Values estimated by a neural network for materials that may not exist (not calculations).

## SrAgZn (C2/m, No. 12)
ML-r2SCAN results
resistivity at 300 K: 25.0 μΩ cm

## BaNiGe (Pnma)
ML-r2SCAN results
resistivity at 300 K: 128 μΩ cm